ML estimates for real and hypothetical materials

BaSrAgAu (space group Pmn2_1); ML-r2SCAN; intraband plasma frequency: 3.17 eV
BaGd2S4 (space group Pnma), (011) surface; ML-r2SCAN+rVV10; surface energy σ: 0.86 J m-2